Mg3Ge2O7 in I4/mmm, (100) surface, from the bulk band edges by ML-HSE06 → valence band maximum below the vacuum level 7.52 eV
pyrite-type magnesium peroxide, (210) slab, from the bulk band edges by ML-HSE06 → valence band maximum below the vacuum level 7.35 eV
1L-Bi$_{2}$Se$_{3}$ in contact with silver(100) by ML-r2SCAN+rVV10 with HSE06 band edges (remark: this method failed a lab check) → barrier height Φ$_{Bn}$ -0.89 eV
Ni on β-Ga2O3(001) by ML-r2SCAN → interface energy E$_{int}$ 2.15 J/m²
zinc phosphide in Ia-3, cubic by ML-HSE06 → formation energy from the elements -0.24 eV atom⁻¹
Au$_{4}$Li$_{3}$ in R-3, rhombohedral by ML-r2SCAN → predicted energy band gap 0.00 eV
C$_{10}$H$_{7}$I$_{5}$O$_{2}$ in Cc, monoclinic by ML-r2SCAN+rVV10 → hole effective mass 4.2 m_0
HgMg$_{2}$O$_{3}$ in R-3m, rhombohedral by ML-HSE06 → electronic dielectric constant 4.06
non-crystalline Ge–Si–Se (21 at.% Ge, 4 at.% Si and 75 at.% Se) by ML-r2SCAN+D3 (remark: a learned potential made the glass) → predicted E$_{g}$ excluding tail states 1.80 eV
Co(AlF4)F in C2/c, (100) surface, from the bulk band edges by ML-r2SCAN+U → valence band maximum below the vacuum level 7.58 eV
interface between Ta$_{3}$Al and amorphous alumina by ML-r2SCAN (remark: a learned potential made the glass; this method failed a lab check) → Φ$_{m}$,eff 3.80 eV
1L-Bi$_{2}$Te$_{3}$ in contact with tantalum diselenide by ML-r2SCAN+rVV10 with HSE06 band edges (remark: this method failed a lab check) → barrier height Φ$_{Bn}$ 0.32 eV
MgS$_{0.375}$Te$_{0.625}$/magnesium telluride interface, strained to InP$_{0.125}$Sb$_{0.875}$ (110) by ML-HSE06 + spin-orbit coupling (remark: this method failed a lab check) → CBO (MgTe relative to MgS$_{0.375}$Te$_{0.625}$) 0.65 eV
non-crystalline Si–As–Te–Se (49 at.% Si, 8 at.% As, 20 at.% Te and 23 at.% Se) by ML-r2SCAN+D3 (remark: a learned potential made the glass) → E$_{form}$ -0.12 eV atom⁻¹
VGaS$_{4}$ in P-42m, tetragonal by ML-HSE06 → predicted energy band gap 1.50 eV
IrPd2Au in P4/mmm by ML-OFR2 → predicted energy band gap 0.00 eV